At the ML-optB86b-vdW level, HfZr₂Be₂I₂ (P2₁) shows a predicted Eg of 0.00 eV.
At the ML-r2SCAN level, Al₆CrFe₆ (P4/mmm) shows a predicted Eg of 0.00 eV.
At the ML-r2SCAN level, Rb₃SbS₄ (Pnma) shows a predicted Eg of 2.62 eV.
According to ML-r2SCAN+rVV10, C₁₅H₁₃F (Cc) has a predicted Eg of 3.24 eV.
According to ML-r2SCAN, Sc₄SC₂P (P-6m2) has a predicted Eg of 0.00 eV.
According to ML-r2SCAN, Sc2MgHf (P4/mmm) has a predicted Eg of 0.00 eV.
According to ML-r2SCAN, Ca₆Sb₂N (P4/mmm) has a predicted Eg of 0.00 eV.
According to ML-r2SCAN, HfZr₃Sc₄N₆ (P4/mmm) has a predicted Eg of 0.00 eV.
At the ML-r2SCAN level, CoCu₄SiPdS₈ (P1) shows a predicted Eg of 0.00 eV.
At the ML-r2SCAN level, SrAu₁₀Sn (Pmmm) shows a predicted Eg of 0.00 eV.
According to ML-r2SCAN, SiNa (C2/m) has a predicted Eg of 1.16 eV.
At the ML-r2SCAN+rVV10 level, Tl₂CuAuCl₆ (I4/mmm) shows a predicted Eg of 0.25 eV.